| crystal | space group | case | method | remark | result |
|---|---|---|---|---|---|
| SmPt4Al6 | P-6m2 | - | ML-r2SCAN | 4f levels left out | estimated band gap 0.00 eV |
| a-Si25Ga5S70 | - | - | ML-r²SCAN+D3 | a learned potential made the glass | formation energy -0.54 eV/atom |
| Al0.1875Ga0.8125P0.875Sb0.125–GaAs0.5P0.5 heterointerface, strained to GaAs (001) | - | - | ML-HSE06 + spin-orbit coupling | this method failed a lab check | hole barrier from the first layer into the second -0.03 eV |
| Ca4TeS3 | P2/c | - | ML-r²SCAN+rVV10 | without LO-TO splitting | top optical phonon 288 cm⁻¹ |
| BSb | P63mc | interstitial Cu, in the growth that favours it most | ML-r²SCAN with HSE06 band edges | further charges may be stable | formation energy with Fermi level in mid gap 2.81 eV |
| Sr dissolved in Cu at 650 K | - | - | ML-r2SCAN | - | free energy of segregation to grain boundaries -1.96 eV |
| GaN(10-10) contacted by LaC2 | - | - | ML-r²SCAN with HSE06 band edges | this method failed a lab check | electron barrier 0.92 eV |
| HfZrO4 | P-1 | interstitial Hf | ML-DD-RSH-CAM | further charges may be stable | transition level above valence band (+1/0) 5.52 eV |